Estimates, from a fitted model

# ML-estimated highest optical mode frequency [cm⁻¹]; ML-estimated volume per atom V₀ [Å³]
Sr2Na3Zn4P5 is 312, 21.2
CsYb(TeO3)2 is 790, 18.31
CsCdAgO3F is 715, 17.99
B0.1C4.9N6 is 2537, 13.66
Mg2As0.3Nb1.7O7 is 930, 11.98
Lu4Si3 is 341, 21.6
nickel pernitride (NiN2) is 1133, 8.34
InSb0.12P0.88 is 324, 26.4
HoAsS4 is 438, 23.2
BaGeTe3 is 248, 35.3
Zn3NiGeS6 is 418, 19.59
CsScAs2O7 is 984, 16.13
LaMg2PN4 (Pmn21, No. 31) is 976, 12.61
LiBr0.45Cl0.55 is 223, 19.00
ScFe2As2 is 295, 15.24
Na0.38Sr0.62 is 137, 49.4